Source of all values: a machine-learned model estimating the named method's output, not calculations or measurements. Some random noise has been added.

With exchange and correlation described by ML-predicted r2SCAN meta-GGA, the dopant segregation energy (best interface site relative to the semiconductor interior, negative if the interface is preferred) for a single Cu interstitial at the Gd/Si(100) interface (remark: an idealized interface) is about -1.05 eV.
For the PtGe/Si(100) interface with a single Ge atom replacing Si (remark: an idealized interface), the dopant segregation energy at the ML-predicted r2SCAN meta-GGA level of theory is 0.1 eV.
For an interface between LaPd₃ and Si(100) containing Pt at an interstitial site (remark: an idealized interface), the interface segregation energy (lowest-energy interface site minus semiconductor bulk site) expected from ML-predicted r2SCAN meta-GGA is -2.8 eV.
Note that the ML-predicted r2SCAN meta-GGA interfacial segregation energy for the Pt₃In/Si(100) interface with the F_i defect (remark: an idealized interface) is -1.5 eV.
The short answer is that the ML-predicted r2SCAN meta-GGA minimum segregation energy (interface minus semiconductor interior, at the most favourable site) for ScRh (relaxed from COD 2310892) on SiGe(110) with interstitial Mo at the interface (remark: an idealized interface) is -1.3 eV.
With exchange and correlation described by ML-predicted r2SCAN meta-GGA, the best-site segregation energy for Co at an interstitial site at the Ta₅Si₃/Ge(100) interface (remark: an idealized interface) is -2.8 eV.
For the CuAl (relaxed from COD 9017528)/Si(100) interface with a substitutional Sb atom (remark: an idealized interface), ML-predicted r2SCAN meta-GGA gives the segregation energy (final minus initial energy as the dopant leaves the semiconductor interior for the best interface site) as -1.2 eV.
The entry for an extra S atom between lattice sites at the Ge(110) face beneath a layer of GdSi (FeB type) (remark: an idealized interface) records the ML-predicted r2SCAN meta-GGA interfacial segregation energy (energy at the preferred interface site, taking the semiconductor interior as zero) as about -2.6 eV.
The ML-predicted r2SCAN meta-GGA segregation energy (dopant energy at the best interface site minus that inside the semiconductor) for Sn on the Si sublattice at the interface of Si(110) with an overlayer of ErSi (remark: an idealized interface) is 0.17 eV.
With exchange and correlation described by ML-predicted r2SCAN meta-GGA, the interfacial segregation energy for LaC₂ (relaxed from COD 4124622) on Si(100) with a single C atom replacing Si at the interface (remark: an idealized interface) is about -0.7 eV.
